Properties predicted by machine learning for materials that may not exist.

InZn (R-3m), (11-20)-oriented surface
functional: ML-r2SCAN+rVV10
surface energy: 0.68 J m-2

Ba10Gd4ZrCa15O35 (Pmmm), (010) surface
functional: ML-r2SCAN
surface energy: 0.80 J m-2